Estimated by a model fitted to DFT

We ran ML-r²SCAN+rVV10 on HfSiS (001) covered by cobalt monogermanide (001) and found that its work of separation is 1.62 J/m².
When boron arsenide (110) covered by neodymium monotelluride (100) is calculated with ML-r²SCAN+rVV10 (remark: this method failed a lab check: work of separation), the work of separation is 1.1 J/m².